Estimates, from a fitted model

For each compound: ML-estimated fundamental band gap [eV]; ML-estimated formation enthalpy [eV/atom]; ML-estimated room-temperature thermal conductivity [W/(m K)]
B0.85In0.15As | 1.59 -0.04 79
Cd2.75Zn0.25As2 | 0.29 -0.14 1.4
TlHo(SO4)2 (P-3m1) | 5.84 -2.13 1.6
KLaSe4 (P4/nbm, No. 125) | 1.75 -1.40 1.1
SbLi3S4 | 2.83 -0.99 3.7
CuCo(CN)4 | 3.08 0.30 3.5
Na2(N3)I | 4.50 -0.43 1.7
BaEr2S0.8Se3.2 | 2.32 -2.25 1.4
GaAs0.28Sb0.72 (F-43m, No. 216) | 0.66 -0.26 11
CeTl2S7F2 | 1.82 -1.10 0.79
Sr2MgAs2 | 1.57 -1.19 1.5
Mg0.1Ni0.9H2O2 (P-3m1, No. 164) | 3.60 -1.20 6.0
LiGaSiS2.8O1.2 | 4.55 -1.55 2.6
AlCuHgSe3 | 1.34 -0.59 0.8
DyRhO3 | 1.81 -2.50 4.5
BaYb2O4 (Pnma, No. 62) | 4.38 -3.55 2.7
HVN2 | 1.73 -0.49 10
AgSbPbSe3 | 0.76 -0.31 0.35
Na3Zn(AlO2)5 | 5.08 -2.95 3.5
Al2Cu0.87Zn0.13O4 | 2.88 -2.76 8
CrRh2Sb2O9 | 1.76 -1.53 7.3
PrZnAsS | 1.29 -1.38 1.8
La4AlAsS9 | 2.39 -1.92 0.9
V8CdO21 | 2.06 -2.27 2.3